Machine-learning estimates, not calculations

A nearest-neighbor Be_Al–As_N pair in AlN was studied in ML-predicted hybrid DFT (HSE06), where its complex binding energy ((As_N–Be_Al)^+1 formed from As_N^+1 + Be_Al^0, positive = bound) equals 2.21 eV.